Estimated by a model fitted to DFT

compound & space group & system & functional & result \\
\hline
YOF & R-3m & +2 state of Pd_i, rhombohedral & ML-HSE06 & migration barrier 2.05 eV \\
ZnTe & F-43m & Ta migration by the vacancy mechanism, zinc-blende, on Zn's site, paired with a vacancy of Zn, charge +1 & ML-predicted r2SCAN & activation energy for migration 1.61 eV \\
zinc-blende AlAs & - & Si_i with charge 0 & ML-estimated r2SCAN & activation energy for migration 0.84 eV \\
SiC & - & I_C–V_C pair carrying total charge +1, 3C & surrogate r2SCAN & hopping barrier for long-range diffusion 5.62 eV \\
ZrO2 & - & Sn_i in the +4 charge state, tetragonal & ML-estimated HSE06 & migration enthalpy 2.64 eV \\
Y2O3 & Ia-3 & S migration by the vacancy mechanism, bixbyite, on O's site, paired with a vacancy of O, charge +2 & surrogate r2SCAN & migration barrier 1.9 eV \\
GaP & F-43m & interstitially diffusing Ta carrying total charge +4, zinc-blende & estimated r2SCAN & hopping barrier for long-range diffusion 2.05 eV \\
NiSi2 & Fm-3m & As hopping via vacancies, fluorite-type, on Ni's site, paired with a vacancy of Ni & ML-r2SCAN & migration barrier 3.16 eV \\
wurtzite AlN & - & interstitial Mn in the +2 charge state & ML-r2SCAN & energy barrier for diffusion (excluding formation) 2.08 eV \\
θ-Al2O3 & - & Fe_int^+2 & estimated r2SCAN & migration energy 0.69 eV \\
MoS2 & P63/mmc & migration of interstitial Cl, bulk 2H, charge -1 & ML-estimated r2SCAN & migration barrier 0.94 eV \\
TiO2 & P42/mnm & vacancy-mediated Fe_Ti (V_Ti partner) carrying total charge -3, rutile & surrogate HSE06 & migration barrier 1.81 eV \\